These calculated values have been blurred a little, so none is exact.

Approximate r2SCAN meta-GGA puts the energy of segregation to the interface from within AlN for a substitutional Zn impurity (Al or Ga site) at the AlN/GaN(0001) interface (2.85×10¹⁴/cm²) at about -0.20 eV.
Within approximate r2SCAN meta-GGA, the energy of segregation to the interface from within AlAs for Fe in place of Al or Ga at the interface of AlAs on GaAs(001) (1.56×10¹⁴ per cm²) comes to about 0.0 eV.
As for a substitutional Cd impurity (Al or Ga site) at the Al₀.₂₅Ga₀.₇₅N/GaN(0001) interface (2.85×10¹⁴/cm²), the energy of segregation to the interface from within Al₀.₂₅Ga₀.₇₅N with approximate r2SCAN meta-GGA comes out at 0.0 eV.
If approximate r2SCAN meta-GGA is used for Sb in place of As at the interface of Al0.5Ga0.5As on GaAs(001) (0.78×10¹⁴ per cm²), the resulting energy of segregation to the interface from within GaAs is 0.00 eV.
In the case of substitutional P on Ge or Si sites at the Si₀.₅Ge₀.₅/Si(111) interface (0.65×10¹⁴/cm²) (remark: the alloy is an ordered stand-in), the energy of segregation to the interface from within Si₀.₅Ge₀.₅ from approximate r2SCAN meta-GGA is -0.04 eV.
In this work, the energy of segregation to the interface from within In₀.₅Al₀.₅As for a substitutional Sc impurity (Al or In site) at the In₀.₅Al₀.₅As/InP(001) interface (1.43×10¹⁴/cm²) at the approximate r2SCAN meta-GGA level is about -0.20 eV.
At the approximate r2SCAN meta-GGA level, the energy of segregation to the interface from within GaAs for a substitutional O impurity (As or P site) at the In₀.₅Ga₀.₅P/GaAs(001) interface (0.78×10¹⁴/cm²) is about -0.58 eV.
In approximate HSE06 hybrid DFT, the ΔE_seg (bulk Ge → interface) associated with GaAs on Ge(001) with Si incorporated on Ge sites at the interface (1.55×10¹⁴/cm²) is about -0.06 eV.
Checked the approximate r2SCAN meta-GGA ΔE_seg (bulk Si → interface) for Br as an interstitial at the interface of Si0.75Ge0.25 on Si(110) (1.19×10¹⁴ per cm²) (remark: another sort of site lies lower; the alloy is an ordered stand-in) and got about -0.1 eV.
The approximate r2SCAN meta-GGA value of the energy of segregation to the interface from within In₀.₅Ga₀.₅P for Cd in place of Ga or In at the interface of In0.5Ga0.5P on GaAs(001) (0.78×10¹⁴ per cm²) is about -0.1 eV.
